# Estimates from a network trained on simulations for known or invented materials (not simulated directly)

Sr6Pu2Al5N13 (P21/c, no. 14)
functional: ML-r2SCAN shifted to the HSE06 gap
Δn at 589 nm: 0.29

YScS3 (Cmcm, no. 63), Zr_{Sc}, in the growth that favours it most
functional: ML-r2SCAN+rVV10 with HSE06 band edges
remark: further charges may be stable
formation energy at the VBM for charge state +1: -1.30 eV

Bi3GaSe6 (Cmc21, no. 36)
functional: ML-hybrid DFT (HSE06)
average volume per atom: 28.4 A^3/atom

AgC3N3H4Cl (P-1, no. 2)
functional: ML-r2SCAN + spin-orbit coupling
spin-splitting energy ΔE (CB): 0.0 meV

BaNa4MgSi6O16 (P-1, no. 2)
functional: ML-DFT (r2SCAN)
real part of the refractive index: 1.573

K2Na2SiTe5O3 (I4/mcm)
functional: ML-DFT (r2SCAN)
r²SCAN energy gap without spin-orbit interaction: 0.80 eV

AuCu on AlGaN2(000-1)
functional: ML-r2SCAN with HSE06 band edges
remark: this method failed a lab check
φ_Bp: 1.22 eV

Sc4SiAs2S (P2/m)
functional: ML-r2SCAN+rVV10
smallest principal plasma frequency: 2.37 eV

CsC4O3N2Na4I (P-1, no. 2)
functional: ML-r2SCAN shifted to the HSE06 gap
direct absorption onset at α = 1 μm⁻¹: 5.52 eV

Li2FeNbO6 (P1)
functional: ML-r2SCAN+U
d ln M/d ln V: 0.49

Ca12Mg2Al5CuRu2 (P4/nmm)
functional: ML-DFT (r2SCAN)
bulk resistivity × electron mean free path: 32.3 ×10⁻¹⁶ Ω m²

Mg3OF5 (C2/m, no. 12)
functional: ML-r2SCAN+U and HSE06
infrared intensity sum: 2439 km/mol

Pt5H6N4OSe (C2/c, no. 15)
functional: ML-r2SCAN+rVV10
energy separation between the two highest valence bands: 0.221 eV

HgIn2SeS3 (P1)
functional: ML-r2SCAN+rVV10
vibrational free energy at 200 K: -0.3 meV per atom

CoSi4 (R-3m, no. 166)
functional: ML-DFT (r2SCAN)
elastic modulus: 190 GPa

Sc2Mn3In11Ga3Ag3 (R3m, no. 160)
functional: ML-DFT (r2SCAN)
imaginary part of the dielectric constant at a wavelength of 633 nm: 26.3